{"formula": "P6322 SrTa4O11 (11-20) deposited on P63/mmc MoTe2 (0001)", "xc": "ML-r2SCAN+rVV10 with HSE06 band edges", "VBM of SrTa4O11 relative to MoTe2 [eV]": -2.26}